ML-r²SCAN predicts that Y3Mg2InGa4Ru6 (space group R-3m) has an unscreened free-carrier plasma energy ħω_p of 2.91 eV.
ML-r²SCAN gives TmTaTi8Si3Sn6 (space group P21/m) an unscreened free-carrier plasma energy ħω_p of 2.28 eV.
ML-r²SCAN gives Y2Pd3Al4Ga (space group P-4m2) an unscreened free-carrier plasma energy ħω_p of 4.99 eV.
ML-r²SCAN gives BaMgCuSi (space group R3m) an unscreened free-carrier plasma energy ħω_p of 3.45 eV.
ML-r²SCAN predicts that MgPtZn2 (space group P4122) has an unscreened free-carrier plasma energy ħω_p of 5.23 eV.
ML-r²SCAN predicts that Fe7Si6Ni24Sn8B3 (space group P-3) has an unscreened free-carrier plasma energy ħω_p of 2.31 eV.
ML-r²SCAN predicts that Y2Pt3Al (space group P63/mmc) has an unscreened free-carrier plasma energy ħω_p of 3.55 eV.
ML-r²SCAN gives TiSc2Hf3N6 (space group C2/m) an unscreened free-carrier plasma energy ħω_p of 5.69 eV.
ML-r²SCAN gives LaAg4Ga4 (space group I4/m) an unscreened free-carrier plasma energy ħω_p of 4.15 eV.
ML-r²SCAN predicts that YEr5V6Si4 (space group Pmm2) has an unscreened free-carrier plasma energy ħω_p of 1.71 eV.
ML-r²SCAN predicts that Zn12SnSb3 (space group Pmmm) has an unscreened free-carrier plasma energy ħω_p of 6.74 eV.
ML-r²SCAN predicts that Ba6Y2Sc2Pd7Au7 (space group I4mm) has an unscreened free-carrier plasma energy ħω_p of 2.97 eV.
ML-r²SCAN gives La2LiO2 (space group I4/mmm) an unscreened free-carrier plasma energy ħω_p of 3.17 eV.
ML-r²SCAN predicts that CaSc5S6 (space group C2/m) has an unscreened free-carrier plasma energy ħω_p of 4.74 eV.
ML-r²SCAN gives Pd4AuIn (space group Cmmm) an unscreened free-carrier plasma energy ħω_p of 5.44 eV.
ML-r²SCAN predicts that MnNiZnC (space group R3m) has an unscreened free-carrier plasma energy ħω_p of 3.00 eV.
ML-r²SCAN gives ScPtSi (space group Cmcm) an unscreened free-carrier plasma energy ħω_p of 3.97 eV.
ML-r²SCAN gives Mg4MnAu5 (space group P4/mmm) an unscreened free-carrier plasma energy ħω_p of 7.40 eV.
ML-r²SCAN predicts that Ta3Fe2Ru (space group P4/mmm) has an unscreened free-carrier plasma energy ħω_p of 4.16 eV.
ML-r²SCAN gives Cu2BO3 (space group Cc) an unscreened free-carrier plasma energy ħω_p of 1.01 eV.
ML-r²SCAN predicts that Mg2AgAl (space group Fm-3m) has an unscreened free-carrier plasma energy ħω_p of 7.50 eV.
ML-r²SCAN predicts that Ca2Mg4Ni5Ir4Rh (space group R-3m) has an unscreened free-carrier plasma energy ħω_p of 2.96 eV.
ML-r²SCAN predicts that BiY3In2 (space group P4/mmm) has an unscreened free-carrier plasma energy ħω_p of 3.52 eV.
ML-r²SCAN gives ZrMn6Zn (space group P4/nmm) an unscreened free-carrier plasma energy ħω_p of 2.53 eV.
ML-r²SCAN predicts that NbMn2Co (space group P4/mmm) has an unscreened free-carrier plasma energy ħω_p of 3.77 eV.
ML-r²SCAN gives LaMg4In2 (space group P42/mnm) an unscreened free-carrier plasma energy ħω_p of 3.47 eV.
ML-r²SCAN predicts that LiAl3 (space group Cmcm) has an unscreened free-carrier plasma energy ħω_p of 7.51 eV.
ML-r²SCAN predicts that VPdAl2 (space group C2/c) has an unscreened free-carrier plasma energy ħω_p of 2.64 eV.
ML-r²SCAN gives Sr2Ni4InGe3 (space group P-4m2) an unscreened free-carrier plasma energy ħω_p of 4.35 eV.
ML-r²SCAN predicts that Sc2Rh3Pt3 (space group I4mm) has an unscreened free-carrier plasma energy ħω_p of 4.95 eV.
ML-r²SCAN predicts that WNiPt6 (space group I4/mmm) has an unscreened free-carrier plasma energy ħω_p of 4.21 eV.
ML-r²SCAN predicts that Mn7Ru6 (space group C2) has an unscreened free-carrier plasma energy ħω_p of 2.09 eV.